Predictions of a model fitted to DFT for materials that may not exist.

CaHg3Hf4O12 (R3); ML-r²SCANh; ε∞ 4.84
ClCsO5SeU (P21/c, no. 14); ML-HSE06; formation enthalpy -2.12 eV/atom
Rh(001) on top of Al-terminated 211 MAX-type Ta2AlC(0001); ML-r²SCAN+rVV10 (remark: this method failed a lab check); interface separation energy 5.51 J m-2
As2O8W (Pmmn, no. 59); ML-r²SCAN+D4; G-modulus 46.1 GPa